These calculated values have been blurred a little, so none is exact.

Question: For Be on Al's site next to interstitial H in wurtzite AlN (P63mc), what is the pairing energy (neutral pair from neutral constituents, energy cost of separating the pair) in approximate HSE06 hybrid DFT? Answer: 4.5 eV.
Approximate HSE06 hybrid DFT pairing energy (neutral pair from neutral constituents, energy cost of separating the pair) for interstitial H paired with a Sn substitutional (Hᵢ–Sn_Si) in silicon (Si): 0.3 eV.
The approximate HSE06 hybrid DFT prediction for the pairing energy (neutral pair from neutral constituents, energy cost of separating the pair) of Hf on Ga's site next to Sn on Ga's site in β-Ga2O3 (C2/m) is -0.42 eV.
If you need the pairing energy (neutral pair from neutral constituents, energy cost of separating the pair) for a Si antisite on the C site paired with a Ge-for-Si substitution (Si_C–Ge_Si) in 4H-silicon carbide (P6₃mc) (remark: Ge_Si–Si_C(0) can rearrange into a lower defect), approximate HSE06 hybrid DFT gives 0.08 eV.
Q: What is the approximate HSE06 hybrid DFT pairing energy (neutral pair from neutral constituents, energy cost of separating the pair) for a vacancy on the O sublattice paired with a Be-for-Ga substitution (V_O–Be_Ga) in beta-gallium oxide? A: about 2.07 eV.
Note that the approximate HSE06 hybrid DFT pairing energy (neutral pair from neutral constituents, energy cost of separating the pair) for Na on Sr's site next to a vacancy of O in tetragonal SrTiO3 (I4/mcm) (remark: sensitive to the host's soft mode; the perfect host can distort, which the reference lacks) is 2.9 eV.
Result for Hf on Ge's site next to interstitial H in α-quartz GeO2 (P3121), approximate HSE06 hybrid DFT level, pairing energy (neutral pair from neutral constituents, energy cost of separating the pair): about 0.4 eV.
Checked the approximate HSE06 hybrid DFT pairing energy (neutral pair from neutral constituents, energy cost of separating the pair) for a Sc-for-Ti substitution paired with an Al-for-Ti substitution (Sc_Ti–Al_Ti) in tetragonal strontium titanate (I4/mcm) (remark: sensitive to the host's soft mode; the perfect host can distort, which the reference lacks; the host may rearrange around Al_Ti–Sc_Ti(0)) and got about 0.3 eV.
The entry for a P-for-Si substitution paired with a F-for-O substitution (P_Si–F_O) in sinoite (disilicon dinitride oxide) (remark: the host may rearrange around F_O(0)) records the approximate HSE06 hybrid DFT pairing energy (neutral pair from neutral constituents, energy cost of separating the pair) as about 4.29 eV.
With the approximate HSE06 hybrid DFT functional, the pairing energy (neutral pair from neutral constituents, energy cost of separating the pair) for a Si-for-Ga substitution paired with a Fe-for-Ga substitution (Si_Ga–Fe_Ga) in gallium nitride (GaN) works out to 1.38 eV.
For Ca on Y's site next to a vacancy of Y in cubic Y2O3 (Ia-3) (remark: the host may rearrange around Ca_Y–v_Y(0)), we find the approximate HSE06 hybrid DFT pairing energy (neutral pair from neutral constituents, energy cost of separating the pair) to be 0.95 eV.
Checked the approximate HSE06 hybrid DFT pairing energy (neutral pair from neutral constituents, energy cost of separating the pair) for an Y-for-Hf substitution paired with a Ti-for-Hf substitution (Y_Hf–Ti_Hf) in o-hafnium oxide (Pca2₁) and got about 0.74 eV.
Question: For Nb on Ti's site next to a vacancy of Ti in anatase TiO2 (I41/amd) (remark: the host may rearrange around Nb_Ti–v_Ti(0); the host may rearrange around v_Ti(0)), what is the pairing energy (neutral pair from neutral constituents, energy cost of separating the pair) in approximate HSE06 hybrid DFT? Answer: 2.07 eV.
We consider interstitial H paired with a B-for-Si substitution (Hᵢ–B_Si) in zincblende silicon carbide, for which the approximate HSE06 hybrid DFT pairing energy (neutral pair from neutral constituents, energy cost of separating the pair) is about 3.9 eV.
The approximate HSE06 hybrid DFT prediction for the pairing energy (neutral pair from neutral constituents, energy cost of separating the pair) of La on Zr's site next to interstitial F in monoclinic ZrO2 (P21/c) (remark: the host may rearrange around La_Zr–F_i(0); the host may rearrange around F_i(0); F_i can rearrange into a lower defect) is about 1.9 eV.
For the pairing energy (neutral pair from neutral constituents, energy cost of separating the pair) of Be on Si's site next to Sc on Si's site in 4H-SiC (P63mc) (remark: Be_Si–Sc_Si can rearrange into a lower defect), approximate HSE06 hybrid DFT yields 0.94 eV.
